Rough figures, taken from calculations and perturbed at random.

Density functional theory with approximate HSE puts the three-dimensional migration energy for diffusion of interstitial H in zinc-blende boron nitride (q = +1) at about 0.09 eV.
Property: E_b for Ge_Al⁺¹ + Zn_Al⁻¹ ⇌ (Ge_Al-Zn_Al)⁰ (isolated defects minus complex); system: a defect pair of substitutional Ge on the Al site and substitutional Zn on the Al site in wurtzite aluminium nitride (P6₃mc); approximate HSE value: -0.02 eV.
Using approximate r²SCAN, we find that the E_b for La_Hf⁻¹ + V_O⁺¹ ⇌ (La_Hf-V_O)⁰ (isolated defects minus complex) for a defect pair of substitutional La on the Hf site and an O vacancy in m-hafnium(IV) oxide is 1.37 eV.
The predicted Φ_Bp for Im-3m Nb(100) on Pnma GeSe(100) (remark: this method failed a lab check: a barrier's change between two metals on one substrate), using approximate r2SCAN+rVV10 with HSE06 band edges, is 1.31 eV.
For O_N at the Al₀.₂₅Ga₀.₇₅N/GaN(0001) interface (2.85×10¹⁴ atoms/cm²), the impurity energy difference (Al₀.₂₅Ga₀.₇₅N bulk minus GaN bulk) at the approximate r²SCAN level of theory is about 0.08 eV.
Within the approximate r²SCAN approximation, the activation barrier for 3D migration (upper bound) for V_Ti-mediated Sn_Ti diffusion in C54 titanium disilicide takes the value about 4.6 eV.
In the approximate HSE description of F on O's site next to Zr on Sc's site in cubic Sc2O3 (Ia-3), the double acceptor level (−1/−2) above E_v is about 6.02 eV.
Within approximate HSE, the E_b for Fermi energy at the valence band edge (isolated defects minus complex) for a defect pair of substitutional C on the Si site and interstitial Na in low quartz (silicon(IV) oxide) (remark: C_Si–Na_i can rearrange into a lower defect) comes to -0.47 eV.
According to approximate r2SCAN+rVV10 with HSE06 band edges, the Φ_Bp for P63/mmc Co(0001) on F-43m CdTe(111)B (remark: this method failed a lab check: a barrier's change between two metals on one substrate) equals about 1.29 eV.
Based on approximate HSE, the transition level (0/−2) below E_c for Si on Al's site next to Si on Al's site in wurtzite AlN (P63mc) (remark: at or just beyond a band edge in HSE06) is estimated at 0.2 eV.
In this work, the donor ionization energy (+1/0) for a vacancy of C next to a vacancy of C in 4H-SiC (P63mc) at the approximate HSE level is 1.2 eV.
Note that the approximate r²SCAN donor level (+1/0) above E_v for B on Ga's site next to interstitial N in wurtzite GaN (P63mc) is about 0.93 eV.
